Calculated results with some random noise added

Task: estimate the approximate hybrid DFT (HSE06) result for W on Hf's site in HfO2 (Pca21) (remark: some electrons of W_Hf(-4) may be the host's own; some electrons of W_Hf(-6) may be the host's own; W_Hf(-6) may not be converged; the host may rearrange around W_Hf(-6)).
Answer: E(−4/−6) - E_VBM 5.65 eV

Q: What does approximate hybrid DFT (HSE06) give for Zr-site Si complexed with Zr-site Sc in monoclinic ZrO2 (P21/c) (remark: the host may rearrange around Sc_Zr–Si_Zr(+1))?
A: The pairing energy (Sc_Zr^0 + Si_Zr^+1 → (Sc_Zr–Si_Zr)^+1, positive if bound) is 0.54 eV.

Q: What does approximate hybrid DFT (HSE06) give for interstitial F next to interstitial H in diamond cubic Si (Fd-3m) (remark: at or just beyond a band edge in HSE06)?
A: The E(+2/0) - E_VBM is -0.53 eV.

Task: estimate the approximate hybrid DFT (HSE06) result for Al-site Li complexed with Al-site Li in wurtzite AlN (P63mc) (remark: Li_Al–Li_Al(-4) may not be converged; Li_Al–Li_Al can rearrange into a lower defect).
Answer: pairing energy (Li_Al^-2 + Li_Al^-2 → (Li_Al–Li_Al)^-4, positive if bound) -2.2 eV